Ca3SbCl3 (Pm-3m), vacancy on the chlorine sublattice by ML-HSE06 hybrid DFT (remark: further charges may be stable) → trap level E_t − E_v (+/0) 1.5 eV
Ca2SnO4 (I4/mmm), native tin interstitial by ML-r2SCAN with HSE06 band edges (remark: further charges may be stable) → trap level E_t − E_v (+/0) 3.8 eV
BeCdSn2As4 (I-4), arsenic-site aluminum by ML-HSE06 hybrid DFT (remark: further charges may be stable) → trap level E_t − E_v (+/0) 0.1 eV
BaPdSe2 (Cmcm), selenium-site fluorine by ML-r2SCAN+rVV10 with HSE06 band edges (remark: further charges may be stable) → trap level E_t − E_v (+/0) 0.6 eV